Surrogate-model predictions

ML-r2SCAN+rVV10 gives P4/mmm FePt(101) on Pnma PtSi(011) a work of separation W_sep of 2.9 J/m2. ML-r2SCAN+rVV10 predicts that IrGe (011)/Sc₂Si₂O₇ (010) (remark: this method failed a lab check: work of separation) has a work of separation W_sep of 1 J/m2. ML-r2SCAN+rVV10 gives NiAl (110) on top of molybdenum disilicide-type WSi₂ (110) (remark: this method has passed no lab check, and failed one on pairs that react) a work of separation W_sep of 3.4 J/m2. ML-r2SCAN+rVV10 predicts that Ni (111) on top of olivine-type BeAl₂O₄ (101) (remark: this method failed a lab check: a work of adhesion's change between two substrates) has a work of separation W_sep of 1.4 J/m2. ML-r2SCAN+rVV10 predicts that Ir (111) on top of molybdenum disilicide-type MoSi₂ (101) (remark: this method has passed no lab check, and failed one on pairs that react) has a work of separation W_sep of 4.5 J/m2. ML-r2SCAN+rVV10 gives Ru (0001) on top of B-terminated CuAl2-type Ta₂B (001) (remark: this method has passed no lab check, and failed one on pairs that react) a work of separation W_sep of 5.5 J/m2. ML-r2SCAN+rVV10 predicts that ZnF₂ (100)/Ba₃V₂O₈ (01-12) has a work of separation W_sep of 1.3 J/m2. ML-r2SCAN+rVV10 gives Nb₂C (100)/Nb₂B₃ (010) a work of separation W_sep of 4.6 J/m2. ML-r2SCAN+rVV10 gives Ta₂C (01-11)/ZrGeO₄ (103) (remark: this method failed a lab check: work of separation) a work of separation W_sep of 2.6 J/m2. ML-r2SCAN+rVV10 gives HoTl (110)/HfSi (001) a work of separation W_sep of 2.3 J/m2. ML-r2SCAN+rVV10 gives P212121 Ag2GeO3(001) on P43212 ZnP2(001) a work of separation W_sep of 1.3 J/m2. ML-r2SCAN+rVV10 predicts that Pm-3m TiIr3(100) on P63mc ZnO(11-20) (remark: this method failed a lab check: work of separation) has a work of separation W_sep of 3.2 J/m2. ML-r2SCAN+rVV10 predicts that TiGe₂ (010)/IrGe (001) has a work of separation W_sep of 2.6 J/m2. ML-r2SCAN+rVV10 predicts that Co(0001) on V-ended V3Si(111) (A15 structure) (remark: this method has passed no lab check, and failed one on pairs that react) has a work of separation W_sep of 4.4 J/m2. ML-r2SCAN+rVV10 gives Cu₃Al (100)/FePd (001) a work of separation W_sep of 3.5 J/m2. ML-r2SCAN+rVV10 predicts that F-43m CuCl(110) on I4/mmm Ba2HfS4(001) has a work of separation W_sep of 0.6 J/m2. ML-r2SCAN+rVV10 gives LaRhO₃ (001)/BiFeO₃ (11-20) a work of separation W_sep of 3.1 J/m2. ML-r2SCAN+rVV10 predicts that YMg (100)/Ca (111) has a work of separation W_sep of 1.3 J/m2. ML-r2SCAN+rVV10 predicts that ThP (100)/CuAu₃ (110) has a work of separation W_sep of 2.1 J/m2. ML-r2SCAN+rVV10 gives MoC (10-11)/GaSe (0001) (P6₃/mmc) (remark: this method failed a lab check: work of separation) a work of separation W_sep of 0.8 J/m2. ML-r2SCAN+rVV10 gives Zr₂Ni (101)/Cu (110) a work of separation W_sep of 3.7 J/m2. ML-r2SCAN+rVV10 predicts that CuAl (001)/NaInSe₂ (10-14) (remark: this method failed a lab check: work of separation) has a work of separation W_sep of 1.1 J/m2. ML-r2SCAN+rVV10 gives Au (111)/LaB₆ (111) a work of separation W_sep of 1.9 J/m2. ML-r2SCAN+rVV10 predicts that Mo₂GaC (0001)/K (110) has a work of separation W_sep of 1.1 J/m2. ML-r2SCAN+rVV10 predicts that Ta₃AlC₂ (0001)/RbAlF₄ (001) (remark: this method failed a lab check: work of separation) has a work of separation W_sep of 0.4 J/m2. ML-r2SCAN+rVV10 gives Fm-3m Pt(100) on P42/mnm TaO2(100) a work of separation W_sep of 2.5 J/m2. ML-r2SCAN+rVV10 predicts that YSb (100)/SmRh (100) has a work of separation W_sep of 2.4 J/m2. ML-r2SCAN+rVV10 gives MgH₂ (110)/YCuO₂ (11-22) a work of separation W_sep of 1.1 J/m2. ML-r2SCAN+rVV10 predicts that Ca (111)/AlB₂ (10-12) has a work of separation W_sep of 2.5 J/m2. ML-r2SCAN+rVV10 gives Nb₂Se₃ (10-1)/K₂PdCl₆ (110) (remark: this method failed a lab check: work of separation) a work of separation W_sep of 0.5 J/m2. ML-r2SCAN+rVV10 predicts that Cr (100)/Ra (110) has a work of separation W_sep of 1.2 J/m2. ML-r2SCAN+rVV10 predicts that ScAlN₂ (110) [wurtzite (10-10)]/NaBr (100) has a work of separation W_sep of 0.5 J/m2.